Values estimated by a neural network for real and hypothetical materials

compound  symmetry  theory  DOS(EF) [per eV per atom]
La2 O2 Sr1  R-3m, no. 166  ML-r²SCAN+rVV10  0.489
NbZn10  Fd-3m  ML-r2SCAN  0.268
Au6 Cr5 Ti1  Cmmm, no. 65  ML-r2SCAN  0.422
Zr2RhCu  Amm2  ML-r2SCAN  0.669
NbMn22C6  Fm-3m  ML-r2SCAN  0.566
Ba1 Se4 Y3  Cmmm, no. 65  ML-r²SCAN+rVV10  0.439
Mg2 Rh9 Sr1  R-3m, no. 166  ML-r2SCAN  1.00
Ag9 In2 Sr3  Immm, no. 71  ML-r2SCAN  0.407
Y6Ti2Ag  Fm-3m  ML-r2SCAN  0.93
Fe3 Pt12 Sc1  P4/mmm, no. 123  ML-r2SCAN  0.644
In7GaBi2  R32  ML-r²SCAN+rVV10  0.440
Pd5 Sb1 Sc1  P4/mmm, no. 123  ML-r2SCAN  0.188
Fe5 Ga1 In3 W5  P-43m, no. 215  ML-r2SCAN  0.380
Ag1 Gd1 Y4  Pmn2_1, no. 31  ML-r2SCAN  0.85
Ba4 Cu2 Fe7 Ga8 Ni2  Pmmn, no. 59  ML-r2SCAN  0.538
ordered Hf2.5Zr0.5Ga2  P4/mmm, no. 123  ML-r2SCAN  0.673
C6 Co1 In6 Ni2 Ti9  Pm, no. 6  ML-r2SCAN  0.356
Au2 Ge3 Sr2  Cmcm, no. 63  ML-r2SCAN  0.304
Ni3CuAl4  Im-3m  ML-r2SCAN  0.290
Al4 Ga1 Ge4 Ir1 Ni3  Pm, no. 6  ML-r2SCAN  0.246
Al2 Zn7  P-31m, no. 162  ML-r²SCAN+rVV10  0.285
CeCu2Si2  I4/mmm  ML-r2SCAN  0.380
Rh5AuSb  P4/mmm  ML-r2SCAN  1.01
Cu1 S4 Te1  P2_1/c, no. 14  ML-r2SCAN  0.326